# Properties predicted by machine learning for real and hypothetical materials (not first-principles results)

largely disordered PtTi on an amorphous HfO2 substrate
functional: ML-DFT (r2SCAN)
remark: a learned potential made the glass; this method failed a lab check
effective work function: 3.9 eV